Surrogate-model predictions for possibly hypothetical materials.

orthorhombic Lu2Ti2O7 (Amm2)
functional: ML-DD-r2SCANH with spin-orbit coupling
estimated band gap: 5.05 eV

tetragonal Na4UO5 (I4/m)
functional: ML-HSE06 hybrid DFT
estimated band gap: 4.13 eV

triclinic C12H12MgN2O6V2 (P-1)
functional: ML-HSE06 hybrid DFT
estimated band gap: 3.62 eV

triclinic Ba3Na10P8O28 (P-1)
functional: ML-HSE06 hybrid DFT
estimated band gap: 6.83 eV

RbKNaAs (P-3m1)
functional: ML-G0W0 with spin-orbit coupling
estimated band gap: 1.05 eV

triclinic K9La3Si12O32Cl2 (P-1)
functional: ML-HSE06 hybrid DFT
estimated band gap: 6.30 eV

triclinic C8H7F3N2O3 (P-1)
functional: ML-HSE06 hybrid DFT
estimated band gap: 4.02 eV

NiCaIr2N2 (P-4m2)
functional: ML-HSE06 hybrid DFT
estimated band gap: 0.00 eV

trigonal BiAlWO6 (P312)
functional: ML-HSE06 hybrid DFT
estimated band gap: 2.74 eV

tetragonal KBiF4 (P4/mmm)
functional: ML-DD-r2SCANH with spin-orbit coupling
estimated band gap: 7.18 eV

tetragonal Hf30Ge3Mo8As3N30 (P-4m2)
functional: ML-HSE06 hybrid DFT
estimated band gap: 0.00 eV

triclinic CuSi2BiTe5S (P-1)
functional: ML-HSE06+D3
estimated band gap: 1.16 eV

monoclinic Ba3OSe2 (C2/c)
functional: ML-HSE06 hybrid DFT
estimated band gap: 3.18 eV

trigonal LaAlN2 (P3_121)
functional: ML-HSE06 hybrid DFT
estimated band gap: 3.69 eV

BaSr2Te3 (Immm)
functional: ML-HSE06 hybrid DFT
estimated band gap: 2.36 eV

cubic MgP2 (Im-3)
functional: ML-HSE06 hybrid DFT
estimated band gap: 1.72 eV

monoclinic KCaAlSb2 (C2/m)
functional: ML-HSE06 hybrid DFT
estimated band gap: 1.03 eV

Na3Ba2US6 (C2/m)
functional: ML-HSE06 hybrid DFT
estimated band gap: 2.79 eV

orthorhombic Sn2SiSe6 (Ibam)
functional: ML-HSE06 hybrid DFT
estimated band gap: 1.92 eV

triclinic ordered Li2Hf1.5Zr1.5Se3O4 (P1)
functional: ML-HSE06 hybrid DFT
estimated band gap: 2.55 eV

monoclinic YCoF6 (C2)
functional: ML-HSE06 hybrid DFT
estimated band gap: 4.23 eV

rhombohedral Na2SnSe2 (R-3m)
functional: ML-HSE06 hybrid DFT
estimated band gap: 1.58 eV

trigonal MnTa2Ti7S18 (P-3m1)
functional: ML-HSE06 hybrid DFT
estimated band gap: 0.00 eV

tetragonal ordered Rb0.5Li0.5TlCl4 (I-4)
functional: ML-HSE06 hybrid DFT
estimated band gap: 3.52 eV

K4Rb2InBi4P (P21/m)
functional: ML-HSE06 hybrid DFT
estimated band gap: 0.67 eV

monoclinic Tl2PbUSe4 (P2/m)
functional: ML-DD-RSH-CAM with spin-orbit coupling
estimated band gap: 1.46 eV

orthorhombic LaAl3C3 (Pbca)
functional: ML-HSE06 hybrid DFT
estimated band gap: 0.58 eV

monoclinic ThSi3Ge4NS23 (Pm)
functional: ML-GW (G₀W₀@r2SCAN)
estimated band gap: 3.48 eV

Sr7Au8Sn(AsO4)8 (P1)
functional: ML-HSE06 hybrid DFT
estimated band gap: 2.48 eV

triclinic Mg2V4PoSe3O20 (P-1)
functional: ML-HSE06 hybrid DFT
estimated band gap: 3.30 eV

orthorhombic Mg2HgSe3 (Cmc2_1)
functional: ML-HSEsol
estimated band gap: 2.30 eV

monoclinic ordered Ba0.5Ca0.5AgCl3 (P2_1/c)
functional: ML-HSE06 hybrid DFT
estimated band gap: 4.49 eV